CaTaO2N (Pna2_1) by ML-DFT-r2SCAN => polaron binding energy Ep (holes) 211 meV
Mg8Fe2Ru (Immm) by ML-DFT-r2SCAN => color coordinate L* 81